Surrogate-model predictions

Ru(10-10) (P6_3/mmc)/WC(10-11) (P-6m2); surrogate r²SCAN+rVV10; ideal work of separation: 5.5 J/m2
MoSi2(101) (I4/mmm)/Ga(100) (Cmce); surrogate r²SCAN+rVV10; ideal work of separation: 2.1 J/m2
P6/mmm YB2(10-11) on Pnma TlAgTe(100); surrogate r²SCAN+rVV10 (remark: this method failed a lab check: work of separation); ideal work of separation: 1.4 J/m2
R32 Ni3S2(21-31) on Im-3m Na(110); surrogate r²SCAN+rVV10; ideal work of separation: 1.5 J/m2